Surrogate-model predictions

Q: What does estimated DFT-HSE06 give for interstitial Ni next to interstitial O in diamond cubic Si (Fd-3m)?
A: The binding energy (positive if they attract) (Fermi level at the conduction band's bottom) is 0.36 eV.

Task: estimate the ML-DFT-r2SCAN result for W migration by the interstitial mechanism in TiO2 (I41/amd) (anatase, charge +2).
Answer: migration barrier 1.74 eV

Task: estimate the ML-DFT-HSE06 result for P on O's site next to Ta on Zn's site in wurtzite ZnO (P63mc) (remark: shallow levels aren't counted).
Answer: transition level below conduction band (+2/+1) 0.26 eV

Task: estimate the estimated DFT-HSE06 result for the Cl_O-Sn_Al complex in α-Al2O3 (R-3c).
Answer: binding energy (positive if they attract) (Cl_O(+1) + Sn_Al(+1) → Cl_O–Sn_Al(+2)) -0.41 eV

Task: estimate the ML-DFT-HSE06 result for the Y_Ga-V_N complex in alpha-GaN (remark: shallow levels aren't counted).
Answer: transition level above valence band (+2/+1) 0.49 eV

Q: What does ML-estimated DFT-HSE06 give for the Nb_Hf-Ta_Hf complex in monoclinic HfO2?
A: The binding energy (positive if they attract) (Nb_Hf(-1) + Ta_Hf(0) → Nb_Hf–Ta_Hf(-1)) is 0.14 eV.

Task: estimate the ML-predicted DFT-HSE06 result for Nb on Ga's site next to Ti on In's site in InGaZnO4 (P2/m) (an ordered alloy).
Answer: binding energy (positive if they attract) (between neutral defects) -0.39 eV

Q: What does ML-estimated DFT-HSE06 give for Y on Si's site next to a vacancy of Si in alpha-quartz SiO2 (P3221) (remark: shallow levels aren't counted)?
A: The transition level above valence band (-1/-2) is 4.47 eV.

Q: What does estimated DFT-HSE06 give for the W_Si-Mn_i complex in 4H-SiC?
A: The binding energy (positive if they attract) (W_Si(+2) + Mn_i(+2) → W_Si–Mn_i(+4)) is -1.4 eV.

Task: estimate the estimated DFT-HSE06 result for W on Hf's site next to interstitial Mn in HfZrO4 (Pc) (an ordered alloy) (remark: shallow levels aren't counted).
Answer: transition level above valence band (+7/+6) 0.68 eV

Q: What does ML-estimated DFT-HSE06 give for C on O's site next to interstitial Mn in bixbyite In2O3 (Ia-3) (remark: shallow levels aren't counted)?
A: The transition level above valence band (+2/+1) is 2.36 eV.

Task: estimate the surrogate DFT-HSE06 result for the As_O-F_O complex in hafnon (HfSiO4).
Answer: binding energy (positive if they attract) (As_O(0) + F_O(+1) → As_O–F_O(+1)) 0.5 eV